formula  space group  system  method  VBM depth below vacuum [eV]
orthorhombic AgCdAlTe3  C2221  (001) slab, from the bulk band edges  ML-HSE06  5.63
tetragonal SrMn2As2  I4/mmm  (001) slab, from the bulk band edges  ML-HSE06  2.05
langasite-type La3Ga5HfO14  -  (11-21) slab, from the bulk band edges  ML-HSE06  7.75
rhombohedral Ra3Ta2O8  R-3m  (0001) slab, from the bulk band edges  ML-HSE06  5.32
rhombohedral yttrium trihydride (YH3)  R-3  (10-14) slab, from the bulk band edges  ML-HSE06  4.45
tetragonal RbGdF4  P4/mmm  (104) slab, from the bulk band edges  ML-HSE06  9.14
RaVOF4  Fdd2  (111) surface, from the bulk band edges  ML-r²SCAN+U  5.80
In3Co3Te2O13  F-43m  (100) surface, from the bulk band edges  ML-r²SCAN+U  6.01
monoclinic RbNa3Ga4Se6  C2/m  (100) slab, from the bulk band edges  ML-HSE06  4.03
triclinic CaVO3  P-1  (011) slab, from the bulk band edges  ML-r²SCAN+U  4.45
rhombohedral manganese metastannate (MnSnO3)  R-3  (0001) slab, from the bulk band edges  ML-HSE06  5.50
orthorhombic Al2PN3  Cmc21  (100) slab, from the bulk band edges  ML-r2SCAN  5.31
orthorhombic Gd2WO6  Pmn21  (010) slab, from the bulk band edges  ML-r2SCAN  7.18
triclinic BaMg2(BO3)2  P-1  (001) slab, from the bulk band edges  ML-r2SCAN  5.08
monoclinic LiBiAs2O7  C2  (30-2) slab, from the bulk band edges  ML-r2SCAN  7.45
monoclinic Sr3LaWN5  P21/m  (012) slab, from the bulk band edges  ML-r2SCAN  2.46
SbInF6  R-3  (0001) surface, from the bulk band edges  ML-HSE06  7.49
orthorhombic AuCuO(PO4)  Pnma  (010) slab, from the bulk band edges  ML-r²SCAN+U  7.31
rhombohedral barium hexafluorohafnate (BaHfF6)  R-3m  (01-18) slab, from the bulk band edges  ML-HSE06  10.52
Ag3In(PO4)2  C2/m  (112) surface, from the bulk band edges  ML-r2SCAN  6.26
tetragonal Mg2GeSe4  I-42m  (110) slab, from the bulk band edges  ML-HSE06  7.00
monoclinic Na4Sr3Si2N6  C2/m  (001) slab, from the bulk band edges  ML-HSE06  1.99
tetragonal K2CdGeTe4  I-42m  (100) slab, from the bulk band edges  ML-r²SCAN+rVV10  5.47
monoclinic CaAs2Se4  P21/c  (10-1) slab, from the bulk band edges  ML-HSE06  5.46